Estimates for ideal, clean interfaces

{"formula": "film of Im3̄m niobium (110) on Pm3̄m PrHg (110)", "xc": "surrogate r2SCAN+rVV10", "work of separation [J/m²]": 2.54}
{"formula": "film of R3̄m Ti₅Al₂C₃ (0001) on I4/mmm Ba₂HfS₄ (001)", "xc": "surrogate r2SCAN+rVV10", "remark": "this method failed a lab check: work of separation", "work of separation [J/m²]": 1.65}